Estimates for ideal, clean interfaces

## rutile-type OsO2(101)–K(110) interface
estimated r²SCAN+rVV10 results
remark: this method has passed no lab check, and failed one on pairs that react
work of separation: 1.16 J/m²

## tetragonal Th2N2Te(102)/cubic CaS(100) interface
estimated r²SCAN+rVV10 results
work of separation: 0.84 J/m²